formula; symmetry; method; bulk elastic modulus [GPa]
Al2CuGe2O8; C2221; ML-r²SCAN; 127